Estimates, from a fitted model

For each compound: ML-estimated band gap [eV]; ML-estimated compression modulus [GPa]; ML-estimated Debye temperature [K]; ML-estimated thermal conductivity κ [W/(m K)]
TbAgS2 | 2.24, 64, 235, 0.98
AgCr0.99Bi0.01O2 | 2.63, 148, 362, 4.24
SrCrTeO6 | 1.71, 99, 413, 4.11
LaBiS3 | 0.97, 60, 241, 0.70
ZnGe0.6Sn0.4P2 | 1.86, 76, 401, 11.3
TiH6Ge3BrN2 | 2.90, 19.0, 241, 2.12
Cs2SnBr3Cl3 | 3.52, 10.5, 121, 0.58
Cs1.4Rb0.6PdBr6 | 1.50, 12.2, 116, 0.57
Ag1.92Cs0.08Se | 0.42, 54, 155, 0.232
K2BaEr2Zn3Te8 | 1.66, 24.3, 163, 0.70
Cr2Ge0.92Si0.08Se4 | 0.85, 53, 251, 1.35
Cs3Tl6V5W3O26 | 2.65, 36.3, 214, 0.98
ScCd2CoAsO3 | 0.90, 104, 293, 4.85
Be0.1Mg0.9O | 7.65, 164, 912, 15.3
Ti0.95Ni0.05S2 | 0.68, 47.5, 333, 4.83
Sr3In2(AsO4)4 | 3.76, 78, 366, 2.16
NdY3S6 | 2.33, 77, 310, 1.65
CdNi3O4 | 2.25, 172, 450, 8.5
Rb2Re0.9Zr0.1Cl6 | 2.11, 15.6, 156, 0.72
Mg0.3Cd0.7Se | 2.46, 51, 196, 2.94
La2Ga0.33Bi0.04Sb0.96S5 | 1.83, 52, 258, 0.89
Sr3N2 | 0.99, 61, 292, 2.41
Ca3ZnPtO6 | 2.81, 142, 438, 1.80
Cs2CdGe3Te8 | 1.13, 15.1, 130, 0.488
K0.1Cs0.9ErSe2 | 3.05, 39.1, 203, 1.54
K6Ta0.9Nb3.1S25 | 1.95, 19.3, 214, 1.04
LaZnTeO | 2.28, 61, 229, 2.48
Ti0.96Ge0.04TlSe2 | 0.69, 41.2, 171, 0.67
Sr2Se1.5S0.5 | 3.82, 48.8, 270, 5.4
Ba0.85Sr0.15H2 | 3.47, 31.2, 253, 2.27
Gd2NiO4 | 3.54, 149, 378, 2.97
RbYGeSe4 | 2.23, 22.7, 181, 0.97